Calculated results with some random noise added

approximate HSE06 gives the Si_Al-V_Al pair in theta-Al2O3 (remark: the host may rearrange around Si_Al–v_Al(-1)) a binding energy associated with Si_Al(+1) + v_Al(-2) → Si_Al–v_Al(-1) of 0.8 eV.
approximate HSE06 predicts that Na on Zn's site next to a vacancy of Zn in wurtzite ZnO (remark: the host may rearrange around Na_Zn–v_Zn(0); a level of Na_Zn may be missing) has a binding energy, neutral complex from neutral partners of 1.3 eV.